ML-DFT (r2SCAN) gives a (10-2) slab of BaMnO2 (barium manganese oxide) (C2) a surface energy of 0.79 J/m2.

ML-DFT (r2SCAN) predicts that a (021) slab of Ta3PdN (tantalum palladium nitride) (Cmcm) has a surface energy of 2.54 J/m2.